Estimates, from a fitted model

# ML-estimated bulk modulus [GPa]; ML-estimated formation enthalpy [eV per atom]; ML-estimated fusion temperature [K]
K$_{24}$Si$_{136}$ | 80, -0.09, 1200
CeB$_2$ | 140, -0.70, 2500
P-31m CIr2 | 320, 0.11, 2000
NaSrHCl2 | 33, -1.87, 970
Ta$_3$NbH$_4$Cl$_{16}$ | 15, -1.22, 530
SeTiO$_4$ | 50, -2.05, 1000
TiMnRu | 190, -0.41, 1700
Ba6Yb3Al2As9 | 46, -1.28, 1600
BaCoGe$_3$ | 71, -0.44, 1200
GaNdSe$_3$ | 60, -1.49, 1300
BaTa$_2$Sm$_2$Se$_9$ | 48, -1.50, 1500
RhBr3 | 24, -0.59, 730
Gd2Mo2H4O11 | 66, -2.23, 1100
Hf0.5Te2Pd0.5 | 37, -0.62, 1300
VHf0.8C0.2 | 140, -0.30, 2000
V$_2$Ba$_{0.96}$Sr$_{0.04}$O$_6$ | 50, -2.65, 1400
Pnma Ge2O3 | 42, -1.75, 1000
Al$_2$Si$_{0.935}$O$_{4.408}$F$_{1.8}$H$_{0.2}$ | 160, -3.46, 1600
Cu$_2$NiTe$_4$O$_{10}$Br$_2$ | 37, -1.01, 1000
ZrAu | 140, -0.59, 1900
CaN$_{0.2}$As$_{1.8}$ | 51, -0.75, 1300
RbYF$_4$ | 48, -3.99, 1200
Ag0.51Na0.49Br | 28, -1.16, 730
BaMgAs$_2$Ni | 54, -0.83, 1400